These calculated values have been blurred a little, so none is exact.

The approximate r²SCAN data give the band offset shift (In₀.₂₅Ga₀.₇₅N − GaN) for P incorporated on the N sublattice at the In₀.₂₅Ga₀.₇₅N-on-GaN(0001) interface (2D concentration of 0.71×10¹⁴ atoms per cm²) as about -0.05 eV.
The approximate HSE result for the band offset shift (Al₀.₂₅Ga₀.₇₅N − GaN) of Cl as an interstitial at the interface of Al0.25Ga0.75N on GaN(0001) (2.85×10¹⁴ per cm²) (remark: a nearly equal site gives another shift) is 1.1 eV.
Turning to boron substituted for aluminum or gallium at the interface between Al₀.₂₅Ga₀.₇₅As and the GaAs(001) substrate (2D concentration of 1.56×10¹⁴ atoms per cm²), the approximate HSE band offset shift (Al₀.₂₅Ga₀.₇₅As − GaAs) amounts to about -0.02 eV.
The approximate r²SCAN value of the band offset shift (In₀.₅Al₀.₅As − In₀.₅Ga₀.₅As) for Sb in place of As at the interface of In0.5Al0.5As on In0.5Ga0.5As(001) (1.44×10¹⁴ per cm²) is 0.0 eV.
The entry for N incorporated on the As sublattice at the Al₀.₂₅Ga₀.₇₅As-on-GaAs(001) interface (2D concentration of 0.78×10¹⁴ atoms per cm²) records the approximate r²SCAN band offset shift (Al₀.₂₅Ga₀.₇₅As − GaAs) as about 0.0 eV.
Our approximate HSE estimate of the band offset shift (Al₀.₅Ga₀.₅As − GaAs) for boron substituted for aluminum or gallium at the interface between Al₀.₅Ga₀.₅As and the GaAs(001) substrate (2D concentration of 1.56×10¹⁴ atoms per cm²) is about 0.01 eV.
Density functional theory with approximate HSE puts the band offset shift (InAs − GaSb) for Sc incorporated on the Ga sublattice at the InAs-on-GaSb(001) interface (2D concentration of 1.33×10¹⁴ atoms per cm²) at 0.0 eV.
Evaluating the change in the band offsets of GaAs relative to Ge for S substituting for Ge at the interface between GaAs and the Ge(001) substrate (2D concentration of 1.55×10¹⁴ atoms per cm²) with approximate HSE gives about 0.48 eV.
If approximate r²SCAN is used for B in place of Al or Ga at the interface of Al0.25Ga0.75N on GaN(0001) (0.71×10¹⁴ per cm²), the resulting band offset shift (Al₀.₂₅Ga₀.₇₅N − GaN) is 0.02 eV.
